Pm-3m ErMg(100) on P21/c Ba2Bi2O5(100) was studied in ML-r²SCAN+rVV10 with HSE06 band edges (remark: this method failed a lab check; 4f levels left out), where its Φ_Bn equals 0.47 eV.
Within ML-r2SCAN, La2Cu2O2TeS [P4mm] is found to have a predicted E_gap of 1.62 eV.